Approximate values: calculated results with some random noise added.

In approximate HSE, the (+/0) charge transition level above the VBM associated with an aluminum–fluorine defect pair (Al_Ge–F_O) in α-quartz GeO2 (P3121) is 0.92 eV.
Density functional theory with approximate r²SCAN puts the (6+/4+) charge transition level above the VBM for a nitrogen–yttrium defect pair (N_O–Y_Hf) in HfZrO4 (Pc, ordered alloy structure) (remark: the host may rearrange around N_O–Y_Hf(+6); N_O–Y_Hf(+6) may not be converged; the host may rearrange around N_O–Y_Hf(+4); N_O–Y_Hf(+4) may not be converged) at about -0.03 eV.
For the (0/−) charge transition level above the VBM of a boron–vacancy defect pair (B_C–v_C) in cubic diamond (C), approximate HSE yields 1.50 eV.
Entry for Ga on Mg's site next to a vacancy of Mg in MgO (Fm-3m): approximate r²SCAN (2+/+) charge transition level above the VBM = about -0.7 eV.
System: a fluorine–zirconium defect pair (F_O–Zr_Si) in alpha-quartz SiO2; functional: approximate r²SCAN; (+/−) charge transition level above the VBM: 4.17 eV.
Note that the approximate r²SCAN (+/0) charge transition level above the VBM for Al on Zr's site next to Hf on Zr's site in monoclinic ZrO2 (P21/c) (remark: the host may rearrange around Al_Zr–Hf_Zr(+1)) is -0.35 eV.
